Estimates, from a fitted model

Columns: ML-estimated thermal conductivity [W/(cm K)]; ML-estimated formation energy [eV/atom]
CaCuS₂ = 0.0243 -1.3
YNiP = 0.152 -1.3
CsNa₅Se₃ = 0.0150 -1.3
Ca₆Zr₄SeS₁₃ = 0.0147 -2.1
KScW₂O₈ = 0.0286 -2.6
TlAg₅S₃ = 0.00233 -0.18
Sb2SrO4 = 0.0192 -2.0
HfNiSb = 0.110 -0.67
Na₂Sm₂Dy₂W₄O₁₉ = 0.0220 -2.9
Hf₃S₈ = 0.0487 -1.6
Rb₁.₂K₀.₈Ag₄O₃ = 0.0080 -0.67
LiTlSi [F4̄3m, cubic] = 0.051 -0.07
TbSbPt = 0.0300 -1.3
Gd₃B₅O₁₂ = 0.064 -3.3
BaMgS₂ = 0.0181 -2.1
Ho₂Yb₂Lu₂Ge₆O₂₁ = 0.0361 -2.9